Machine-learned estimates follow: all values approximate what the named method would give, and none is a calculation or measurement. Some random noise has been added.

Note on the 1NN complex of a single Pd atom replacing N with H on the O sublattice in Si2N2O (Cmc21): binding energy (cost of moving the two defects far apart, all species neutral) with surrogate HSE06 is 1.05 eV.
Modelling Te substituting for O and substitutional Hf on the Ge site side by side in rutile GeO2 with surrogate HSE06, one finds that the pair dissociation energy (energy needed to split the neutral pair into isolated neutral defects) is about 0.03 eV.
Checked the surrogate HSE06 neutral-pair binding energy (positive when the pair is more stable than its separate neutral parts) for a complex of substitutional Ba on the W site and a single Pd interstitial at nearest-neighbour separation in bulk 2H-WSe2 and got about 2.12 eV.
For Au substituting for Ga immediately neighbouring the O vacancy in β-Ga2O3, the surrogate HSE06 pair binding energy (energy of the isolated neutral defects minus that of the neutral pair) is 3.8 eV.
